# Neural-network predictions for known or invented materials

Crystal  Space group  Case  Method  Migration barrier [eV]
Sc4Ga3Sn  Pmm2  Ga migration by the vacancy mechanism, path: the easiest  ML-r2SCAN on a learned potential's paths  0.86